# Neural-network predictions for known or invented materials (not calculations)

According to ML-r2SCAN+rVV10, bilayer MgBr<sub>2</sub> (remark: this method failed a lab check) has a work of separation of 0.175 J/m².
At the ML-r2SCAN+rVV10 level, bilayer CoI<sub>2</sub> (remark: this method failed a lab check) shows a work of separation of 0.217 J/m².
According to ML-r2SCAN+rVV10, bilayer ZnGa2S4 (group 186) (remark: this method failed a lab check) has a work of separation of 0.383 J/m².
At the ML-r2SCAN+rVV10 level, bilayer CuCl(OH) (remark: this method failed a lab check) shows a work of separation of 0.449 J/m².
According to ML-r2SCAN+rVV10, bilayer CdSbTe3 (remark: this method failed a lab check) has a work of separation of 0.347 J/m².
At the ML-r2SCAN+rVV10 level, bilayer TlCl<sub>3</sub> (remark: this method failed a lab check) shows a work of separation of 0.220 J/m².
At the ML-r2SCAN+rVV10 level, bilayer Mn<sub>2</sub>Ga<sub>2</sub>S<sub>5</sub> (remark: this method failed a lab check) shows a work of separation of 0.273 J/m².
At the ML-r2SCAN+rVV10 level, bilayer AgS<sub>2</sub>Cl (remark: this method failed a lab check) shows a work of separation of 0.288 J/m².
At the ML-r2SCAN+rVV10 level, bilayer Bi<sub>2</sub>Te<sub>2</sub>S (remark: this method failed a lab check) shows a work of separation of 0.289 J/m².
At the ML-r2SCAN+rVV10 level, bilayer VNi<sub>2</sub>TeS (remark: this method failed a lab check) shows a work of separation of 0.398 J/m².
According to ML-r2SCAN+rVV10, bilayer HfTe<sub>2</sub> (remark: this method failed a lab check) has a work of separation of 0.310 J/m².
According to ML-r2SCAN+rVV10, bilayer SiAs<sub>2</sub>Te<sub>4</sub> (remark: this method failed a lab check) has a work of separation of 0.341 J/m².